Machine-learning estimates, not calculations

Formula  Theory  Remark  Result
I41/amd WB(112) on P63/mcm Y5Si3(10-10)  ML-r2SCAN+rVV10  -  ideal work of separation (W_sep) 3.4 J m⁻²
film of Ba2ZnN2(001) (I4/mmm) on ZnGa2O4(100) (Fd-3m)  ML-r2SCAN+rVV10  -  ideal work of separation (W_sep) 1.9 J m⁻²
film of TaNi2(001) (I4/mmm) on LiPd(0001) (P-6m2)  ML-r2SCAN+rVV10  -  ideal work of separation (W_sep) 3.4 J m⁻²
P63/mmc Mg(0001) on I4122 CdAs2(110)  ML-r2SCAN+rVV10  this method failed a lab check: work of separation  ideal work of separation (W_sep) 0.9 J m⁻²
film of AgAlTe2(103) (I-42d) on CdSe(110) (F-43m)  ML-r2SCAN+rVV10  -  ideal work of separation (W_sep) 0.4 J m⁻²
Ga(010) on BaO-ended BaTiO3(001)  ML-r2SCAN+rVV10  this method failed a lab check: a work of adhesion's change between two substrates  separation work 0.6 J m⁻²
film of BaSrTi2O6(110) (I4mm) [perovskite (100)] on Ag2ZnSnS4(001) (I-42m)  ML-r2SCAN+rVV10  -  ideal work of separation (W_sep) 0.8 J m⁻²
Re(0001) on ScB2(10−11) (aluminium diboride structure)  ML-r2SCAN+rVV10  this method has passed no lab check, and failed one on pairs that react  separation work 3.9 J m⁻²
film of YGe(010) (Cmcm) on NaInS2(10-14) (R-3m)  ML-r2SCAN+rVV10  this method failed a lab check: work of separation  ideal work of separation (W_sep) 1.3 J m⁻²
film of KLaO2(0001) (R-3m) on Tm2O2S(0001) (P-3m1)  ML-r2SCAN+rVV10  -  ideal work of separation (W_sep) 0.4 J m⁻²
Fm-3m Pd(100) on Fd-3m YPt2(111)  ML-r2SCAN+rVV10  -  ideal work of separation (W_sep) 4.3 J m⁻²
film of LaOBr(001) (P4/nmm) on SrN6(001) (Fddd)  ML-r2SCAN+rVV10  -  ideal work of separation (W_sep) 0.3 J m⁻²
film of CaF2(111) (Fm-3m) on Ag2SiS3(10-1) (P21/c)  ML-r2SCAN+rVV10  -  ideal work of separation (W_sep) 0.2 J m⁻²
Pd(001) on HfGeO4(001)  ML-r2SCAN+rVV10  this method failed a lab check: a work of adhesion's change between two substrates  separation work 1 J m⁻²
film of Mo(110) (Im-3m) on Nb2AlC(0001) (P63/mmc)  ML-r2SCAN+rVV10  -  ideal work of separation (W_sep) 5.4 J m⁻²
film of TiC(100) (Fm-3m) on MgPd(111) (Pm-3m)  ML-r2SCAN+rVV10  -  ideal work of separation (W_sep) 2.1 J m⁻²
film of SrTl(111) (Pm-3m) on NbGe2(0001) (P6222)  ML-r2SCAN+rVV10  -  ideal work of separation (W_sep) 1.8 J m⁻²
film of SrPd5(10-10) (P6/mmm) on Ti3O(0001) (P-31c)  ML-r2SCAN+rVV10  -  ideal work of separation (W_sep) 5.1 J m⁻²
I4/mmm Ba2ZnN2(001) on Fm-3m AgBr(111)  ML-r2SCAN+rVV10  -  ideal work of separation (W_sep) 0.9 J m⁻²
P63/mmc Mo2GaC(10-12) on P-3m1 SnS2(0001)  ML-r2SCAN+rVV10  this method failed a lab check: work of separation  ideal work of separation (W_sep) 1.4 J m⁻²
film of Ru2B3(10-11) (P63/mmc) on AlTi4N3(0001) (P63/mmc)  ML-r2SCAN+rVV10  -  ideal work of separation (W_sep) 5.8 J m⁻²
film of Cu3TaSe4(110) (P-43m) on CeO2(110) (Fm-3m)  ML-r2SCAN+rVV10  -  ideal work of separation (W_sep) 0.8 J m⁻²
film of AgScO2(0001) (R-3m) on SrMoO4(001) (I41/a)  ML-r2SCAN+rVV10  -  ideal work of separation (W_sep) 0.7 J m⁻²
film of SiO2(001) (P41212) on InSe(0001) (P-6m2)  ML-r2SCAN+rVV10  -  ideal work of separation (W_sep) 0.5 J m⁻²